Estimated by a model fitted to DFT

Pt(100) (Fm3̄m)/NiSi(001) (Pnma); surrogate r2SCAN+rVV10; work of separation 4.87 J/m2
Hf₅Si₃(101̄1) (P6₃/mcm)/PbSe(111) (Fm3̄m); surrogate r2SCAN+rVV10 (remark: this method failed a lab check: work of separation); work of separation 1.97 J/m2
C(0001) (P6₃/mmc)/YbHg(110) (Pm3̄m); surrogate r2SCAN+rVV10; work of separation 1.01 J/m2
ZrTe(101̄1) (P6̄m2)/Dy(101̄0) (P6₃/mmc); surrogate r2SCAN+rVV10; work of separation 2.06 J/m2
MgPd(100) (Pm3̄m)/CaPtO₃(010) (Cmcm); surrogate r2SCAN+rVV10 (remark: this method failed a lab check: work of separation); work of separation 4.31 J/m2
Nb₂Se₃(101̄) (P2₁/m)/HfO₂(001) (P4₂/nmc); surrogate r2SCAN+rVV10 (remark: this method failed a lab check: work of separation); work of separation 0.37 J/m2
I-4 Cu2ZnSnS4(100) on F-43m GaP(100); surrogate r2SCAN+rVV10; work of separation 2.28 J/m2
TaN(101̄0) (P6̄m2)/NbN(101̄1) (P6̄m2); surrogate r2SCAN+rVV10; work of separation 3.87 J/m2
Ta₂Se(001) (P4/nmm)/W(100) (Pm3̄n); surrogate r2SCAN+rVV10; work of separation 1.62 J/m2
YAlO₃(001) (orthorhombic perovskite structure)/Pb(111) interface; surrogate r2SCAN+rVV10 (remark: this method failed a lab check: a work of adhesion's change between two substrates); work of separation 0.53 J/m2
Nb₂B₃(010) (Cmcm)/TiB₂(101̄1) (P6/mmm); surrogate r2SCAN+rVV10; work of separation 4 J/m2
Sc(0001) on W2C(101) (ζ-Fe2N structure); surrogate r2SCAN+rVV10 (remark: this method has passed no lab check, and failed one on pairs that react); work of separation 4.4 J/m2
Cu(111) (Fm3̄m)/MgCl₂(0001) (P3̄m1); surrogate r2SCAN+rVV10 (remark: this method failed a lab check: work of separation); work of separation 0.24 J/m2
NaF(001) (rock salt structure)/Sr(001) interface; surrogate r2SCAN+rVV10 (remark: this method failed a lab check: a work of adhesion's change between two substrates); work of separation 0.26 J/m2
ScB₁₂(111) (Fm3̄m)/CoPt(001) (P4/mmm); surrogate r2SCAN+rVV10; work of separation 6.01 J/m2
PaAs(100) (Fm3̄m)/Pt₃Si(111̄) (C2/m); surrogate r2SCAN+rVV10; work of separation 2.88 J/m2
CuSe₂(001) (Pnnm)/SrCO₃(001) (Pnma); surrogate r2SCAN+rVV10 (remark: this method failed a lab check: work of separation); work of separation 0.37 J/m2
SiTe₂(0001) (P3̄m1)/RbCl(110) (Fm3̄m); surrogate r2SCAN+rVV10 (remark: this method failed a lab check: work of separation); work of separation 0.21 J/m2
YPtSb(100) (F4̄3m)/LiRhO₂(101̄4) (R3̄m); surrogate r2SCAN+rVV10; work of separation 1.85 J/m2
W₂C(010) (Pbcn)/LaZn₅(112̄1) (P6/mmm); surrogate r2SCAN+rVV10; work of separation 3.62 J/m2
Ba₂ZrS₄(001) (I4/mmm)/CsPbF₃(110) (Pm3̄m); surrogate r2SCAN+rVV10; work of separation 0.43 J/m2
NaF(110) (rock salt structure)/Ag(001) interface; surrogate r2SCAN+rVV10 (remark: this method failed a lab check: a work of adhesion's change between two substrates); work of separation 0.49 J/m2
IrGe(001) (Pnma)/InBi(001) (P4/nmm); surrogate r2SCAN+rVV10; work of separation 1.39 J/m2
CoAl(110) on IrO2(110) (rutile structure); surrogate r2SCAN+rVV10 (remark: this method has passed no lab check, and failed one on pairs that react); work of separation 3.18 J/m2
TiO₂(101) (I4₁/amd)/CaNb₂O₆(100) (Pbcn); surrogate r2SCAN+rVV10; work of separation 0.76 J/m2
YAg(110) (Pm3̄m)/CuAu(001) (P4/mmm); surrogate r2SCAN+rVV10; work of separation 3.06 J/m2
Fm-3m Pt(100) on Fm-3m Rh2P(110); surrogate r2SCAN+rVV10; work of separation 3.92 J/m2
C(100) (Fd3̄m)/Ba₂TiO₄(101̄) (P2₁/c); surrogate r2SCAN+rVV10; work of separation 2.34 J/m2
CoPt(001) (P4/mmm)/Ti₂AlN(101̄0) (P6₃/mmc); surrogate r2SCAN+rVV10; work of separation 3.07 J/m2
Fm-3m Ag(100) on I4/mcm W2B(101); surrogate r2SCAN+rVV10; work of separation 2.92 J/m2
NiAs(101̄1) (P6₃/mmc)/Pd₄Se(100) (P4̄2₁c); surrogate r2SCAN+rVV10; work of separation 3.09 J/m2
Ni(111) (Fm3̄m)/BaF₂(111) (Fm3̄m); surrogate r2SCAN+rVV10 (remark: this method failed a lab check: work of separation); work of separation 0.63 J/m2